For the model, Tl4Cu3Sn5Ir3Se18 gets an ML-estimated band gap E_g of 0.80 eV. For the model, ScCoO3 perovskite gets an ML-estimated band gap E_g of 1.84 eV. For the model, Zn0.39Mg0.61SO4 gets an ML-estimated band gap E_g of 7.85 eV. For the model, La6H15Nb2ON3 gets an ML-estimated volume per atom of 12.29 Å³ per atom.